Machine-learning estimates for materials that may not exist (not calculations).

With ML-r2SCAN, we obtain for CaAlCu6W (P4/mmm) an energy of formation of 0.0 eV per atom. With an ML model of the study of a defect (r2SCAN, against HSE06's band edges, with one trapped carrier's self-interaction removed), we obtain for fluorine in an interstitial position (F_i) in BaSn3O4 (P-62c) (remark: further charges may be stable) a defect's formation energy in mid-gap, under the growth that favours it of 1.3 eV. Calculations on Co8Rh (Immm) with ML-r2SCAN+rVV10 yield a bulk modulus of 224 GPa. With ML-r2SCAN, we obtain for a (212) slab of Bi5Pd4Ge2 (P-1) a work function of 4.2 eV. With ML-HSE06, we obtain for Zr2At5S (Amm2) an estimated band gap of 0.1 eV. Calculations on InAs0.4375P0.5625/In0.1875Ga0.8125Sb on a (001) GaSb substrate with ML-HSE06+SOC (remark: this method failed a lab check) yield a hole barrier from the first layer into the second of -0.8 eV. Calculations on Y3CoAlS7 (P63) with ML-r2SCAN yield a mean linear thermal expansion at 300 K of 11 ppm/K. Calculations on CuMgInS3 (Cm) with ML-r2SCAN+rVV10 yield a mean electron mass of 0.20 electron masses. Calculations on CuZn(110) on C-ended Ti3AlC(001) (antiperovskite structure) with ML-r2SCAN+rVV10 (remark: this method failed a lab check) yield a work of separation of 2.8 J/m². Calculations on Li3MoF6 (P-31c) with ML-r2SCAN+U+rVV10 and HSE06 yield an electronic permittivity of 2.2. With ML-r2SCAN, we obtain for a-W0.64Co0.16N0.07H0.13 (2.386 g/cc) (remark: a learned potential made the glass) a static dielectric constant of 17. Calculations on a sulfur substitutional on phosphorus (S_P) in HgP2 (P43212) with ML-DD-RSH-CAM (remark: further charges may be stable) yield a transition level above valence band (0/-1) of 1.4 eV. Calculations on Ga and In on each other's sites in In4Ga2Sb3P3 (P21/m) (charge: 0) with ML-r2SCAN+rVV10 yield an energy to exchange two nearby atoms of -0.1 eV. Calculations on CaBeF4 (I41/a) with ML-r2SCAN yield a mean electron mass of 0.7 electron masses. With an ML model of the study of a defect (r2SCAN+rVV10, against HSE06's band edges, with one trapped carrier's self-interaction removed), we obtain for hydrogen in an interstitial position (H_i) in In7AlAs8 (F-43m) (remark: further charges may be stable) a defect's formation energy in mid-gap, under the growth that favours it of 1.6 eV. With ML-r2SCAN, we obtain for Li14Mn2S9 (P-3) a hole mass of 4 m_e.